Approximate values from a learned model (not first-principles results):

Calculations on the 4H-SiC(0001)–TaIr interface with ML-r²SCAN yield an interface energy of 1.26 J/m².
Calculations on La3Co7B2 (R-3m) with ML-r²SCAN yield a shear modulus of 48.3 GPa.
Calculations on the (112) surface of Mn4Co4C (I4/mmm) with ML-r²SCAN yield a work function of 4.10 eV.
Calculations on the TiN(100)–WS2 monolayer interface with ML-r2SCAN+rVV10 yield a unrelaxed work of separation of 0.66 J/m².
Calculations on the junction between InAlP (In content 93.75%) and In0.1875Al0.8125As0.75Sb0.25 (substrate: InAs(001)) with ML-HSE06+SOC (remark: this method failed a lab check) yield a hole barrier from the first layer into the second of -0.27 eV.
With an ML model of a learned potential, we obtain for amorphous Si-La-Ti-O (cation ratio Si:La:Ti = 43:39:18) a density of 4.34 g/cm³.
With an ML model of a dielectric-dependent hybrid+SOC, we obtain for the junction between β-(Al0.125Ga0.875)2O3 and β-Ga2O3 (substrate: β-Al1.25In0.25Ga0.5O3(010)) (remark: this method failed a lab check) a hole barrier from the first layer into the second of 0.03 eV.
With ML-r2SCAN with hybrid band edges, we obtain for an a-La0.7Al0.3O1.5 gate dielectric on Si (remark: a learned potential made the glass; this method failed a lab check) an electron barrier of 1.98 eV.
With ML-r2SCAN+rVV10, we obtain for a (114)-oriented Ca3Ag2Ni2 surface (Immm) a work function of 3.13 eV.
With ML-r2SCAN+rVV10 with HSE06 band edges, we obtain for Pm-3m AuZn(111) on I4/mcm KInTe2(100) (remark: this method failed a lab check) an electron barrier of 0.17 eV.
Calculations on Ga17CoSi3Ni2Ge (P3m1) with ML-r²SCAN yield a bulk modulus of 86 GPa.
Calculations on the V(110)–GeS monolayer interface with ML-r2SCAN+rVV10 yield a unrelaxed work of separation of 5.25 J/m².